Surrogate-model predictions

* 4H-CSi, complex of P replacing Si and Au replacing Si (PSi–AuSi): ML-HSE pairing energy (> 0 is attractive) for Au_Si (q = -1) + P_Si (q = +1) → (Au_Si–P_Si) (q = 0) 0.7 eV
* HfO₄Zr (space group Pc, monoclinic), complex of a native O interstitial and N at an interstitial site (Oᵢ–Nᵢ), an ordered alloy: estimated HSE pairing energy (> 0 is attractive) for Nᵢ (q = -1) + Oᵢ (q = -2) → (Nᵢ–Oᵢ) (q = -3) 0.3 eV